# Approximate values from a learned model for real and hypothetical materials

Li4La3ScVS9 (R-3m, no. 166) | ML-r2SCAN shifted to the HSE06 gap | refractive index n (λ → ∞): 2.35
Ag4AtBr3 (Cmm2, no. 35) | ML-r2SCAN shifted to the HSE06 gap with spin–orbit coupling | refractive index n (λ → ∞): 2.22
CsNaAl2Br8 (R-3, no. 148) | ML-r2SCAN+rVV10 shifted to the HSE06 gap | refractive index n (λ → ∞): 1.74
CsKPdBr4 (Pmmm, no. 47) | ML-r2SCAN+rVV10 shifted to the HSE06 gap | refractive index n (λ → ∞): 1.80
BiTlBr6 (C2, no. 5) | ML-r2SCAN shifted to the HSE06 gap with spin–orbit coupling | refractive index n (λ → ∞): 2.31
BaZnSiO4 (barium zinc orthosilicate) (P21/m, no. 11) | ML-r2SCAN shifted to the HSE06 gap | refractive index n (λ → ∞): 1.71
Rb2ReBr6 (P63/mcm, no. 193) | ML-r2SCAN+rVV10 shifted to the HSE06 gap | refractive index n (λ → ∞): 1.98
Y3CoSe6 (Cmc21, no. 36) | ML-r2SCAN+rVV10 shifted to the HSE06 gap | refractive index n (λ → ∞): 2.88
Tl2CdSnO4 (I-42m, no. 121) | ML-r2SCAN+rVV10 shifted to the HSE06 gap | refractive index n (λ → ∞): 2.35
RbSn2(AsO4)3 (Cm, no. 8) | ML-r2SCAN shifted to the HSE06 gap | refractive index n (λ → ∞): 1.69
Rb8Zn12Si3GeP16 (P21/m, no. 11) | ML-r2SCAN shifted to the HSE06 gap | refractive index n (λ → ∞): 2.78
RbSrBrCl2 (P4/mbm, no. 127) | ML-r2SCAN+rVV10 shifted to the HSE06 gap | refractive index n (λ → ∞): 1.61
C12H24Cl2N6S3Zn (R3) | ML-r2SCAN+rVV10 shifted to the HSE06 gap | refractive index n (λ → ∞): 1.72
K2MnAs2O7 (P-421m, no. 113) | ML-r2SCAN+U shifted to the HSE06 gap | refractive index n (λ → ∞): 1.61
Ca2Tl10ZnSe4Cl8 (C2/m, no. 12) | ML-r2SCAN+rVV10 shifted to the HSE06 gap | refractive index n (λ → ∞): 2.46
KBiTe2 (R-3m) | ML-r2SCAN shifted to the HSE06 gap with spin–orbit coupling | refractive index n (λ → ∞): 3.61
DySc3Se6 (P21/m, no. 11) | ML-r2SCAN shifted to the HSE06 gap | refractive index n (λ → ∞): 2.94
Ag2SnTe2S (Cmc21, no. 36) | ML-r2SCAN+rVV10 shifted to the HSE06 gap | refractive index n (λ → ∞): 3.28
Sb4S10 (P-1, no. 2) | ML-r2SCAN+rVV10 shifted to the HSE06 gap | refractive index n (λ → ∞): 2.78
Dy2Zr2Sn3GeO15 (Pnma, no. 62) | ML-r2SCAN shifted to the HSE06 gap | refractive index n (λ → ∞): 1.97
Rb2GeAs2 (Ibam, no. 72) | ML-r2SCAN shifted to the HSE06 gap | refractive index n (λ → ∞): 2.51
Cs2AgF6 (I4/mmm, no. 139) | ML-r2SCAN shifted to the HSE06 gap | refractive index n (λ → ∞): 1.72
Co2Cl3 (P21/c) | ML-r2SCAN+rVV10 shifted to the HSE06 gap | refractive index n (λ → ∞): 1.92
Li2PbPaCl8 (Pmmm, no. 47) | ML-r2SCAN+rVV10 shifted to the HSE06 gap | refractive index n (λ → ∞): 1.77